Estimates, from a fitted model

ML-estimated indentation hardness [GPa]:
Sc3Ti2As4, 6.9
Ba1 Mg1 Sn1, 2.07
Ni0.99Co0.01Sb0.88As0.11Bi0.01Se, 5.2
C3 Zn2, 6.9
Ag2 S6 Sb2 Sn1, 0.91
Ta0.98Re0.02, 1.56
Ho2 Mg1 Sn2, 3.38
Mo2 S17 Si3 W2 Zn3, 4.11